Estimates for ideal, clean interfaces

fcc Cu(110) on tetragonal Mo$_5$Si$_3$(110) | estimated r2SCAN+rVV10 | W$_{sep}$ 4.1 J/m^2
cubic PbS(100) on cubic PbTiO$_3$(100) | estimated r2SCAN+rVV10 | W$_{sep}$ 0.7 J/m^2
andalusite-type Al$_2$SiO$_5$(001)/Fe(110) interface | estimated r2SCAN+rVV10 (remark: this method failed a lab check: a work of adhesion's change between two substrates) | W$_{sep}$ 1 J/m^2
cubic HfW$_2$(110) on monoclinic Cu$_2$SiS$_3$(010) | estimated r2SCAN+rVV10 (remark: this method failed a lab check: work of separation) | W$_{sep}$ 3.5 J/m^2
orthorhombic PdSi(101) on orthorhombic Ag$_2$SO$_4$(111) | estimated r2SCAN+rVV10 (remark: this method failed a lab check: work of separation) | W$_{sep}$ 1.2 J/m^2
B35 CoSn(20$\bar{2}$1) on monoclinic Pt$_3$Si(110) | estimated r2SCAN+rVV10 | W$_{sep}$ 3 J/m^2
R-3m LiPb(01-12) on Fm-3m Cu(111) | estimated r2SCAN+rVV10 | W$_{sep}$ 1.8 J/m^2
tetragonal SrTiN$_2$(001) on hexagonal WS$_2$(0001) | estimated r2SCAN+rVV10 | W$_{sep}$ 0.7 J/m^2
full-Heusler Co$_2$MnGe(110) on orthorhombic SrBi$_2$Ta$_2$O$_9$(100) | estimated r2SCAN+rVV10 (remark: this method failed a lab check: work of separation) | W$_{sep}$ 1.7 J/m^2
hexagonal YSi$_2$(11$\bar{2}$0) on rhombohedral RbHoS$_2$(0001) | estimated r2SCAN+rVV10 (remark: this method failed a lab check: work of separation) | W$_{sep}$ 0.3 J/m^2
P-3m1 PtSe2(0001) on P4/mmm PdHg(110) | estimated r2SCAN+rVV10 | W$_{sep}$ 0.8 J/m^2
face-centered cubic Pt(110) on hexagonal NbN(10$\bar{1}$1) | estimated r2SCAN+rVV10 | W$_{sep}$ 4.8 J/m^2
trigonal Co$_2$AlSi$_2$(11$\bar{2}$0) on skutterudite IrSb$_3$(110) | estimated r2SCAN+rVV10 (remark: this method failed a lab check: work of separation) | W$_{sep}$ 2.2 J/m^2
Fd-3m HfW2(100) on P6/mmm ScB2(11-20) | estimated r2SCAN+rVV10 | W$_{sep}$ 5.5 J/m^2
R-3m KLaS2(0001) on F-43m CdSe(111)A | estimated r2SCAN+rVV10 | W$_{sep}$ 0.5 J/m^2
tetragonal LaOBr(001) on rhombohedral KLaS$_2$(10$\bar{1}$4) | estimated r2SCAN+rVV10 | W$_{sep}$ 0.2 J/m^2
tetragonal TiAl(101) on hcp Er(10$\bar{1}$0) | estimated r2SCAN+rVV10 | W$_{sep}$ 2.7 J/m^2
I4/mcm Ba3SiO5(001) on Cmcm CsCuO(100) | estimated r2SCAN+rVV10 | W$_{sep}$ 0.6 J/m^2
CsCl-type TiRe(110) on cubic ZrIr$_3$(110) | estimated r2SCAN+rVV10 | W$_{sep}$ 5.9 J/m^2
cubic Sr$_3$SnO(100) on full-Heusler Co$_2$MnGe(100) | estimated r2SCAN+rVV10 | W$_{sep}$ 2.5 J/m^2
body-centered cubic Ta(100) on pyrochlore La$_2$Sn$_2$O$_7$(100) | estimated r2SCAN+rVV10 (remark: this method failed a lab check: work of separation) | W$_{sep}$ 3.4 J/m^2
hexagonal Ti$_2$InN(0001) on orthorhombic KO(111) | estimated r2SCAN+rVV10 (remark: this method failed a lab check: work of separation) | W$_{sep}$ 0.5 J/m^2
CrSi2-type NbGe$_2$(0001) on orthorhombic SrCO$_3$(001) | estimated r2SCAN+rVV10 (remark: this method failed a lab check: work of separation) | W$_{sep}$ 0.7 J/m^2
hexagonal PtSn(10$\bar{1}$1) on inverse perovskite Ti$_3$InN(100) | estimated r2SCAN+rVV10 | W$_{sep}$ 3.2 J/m^2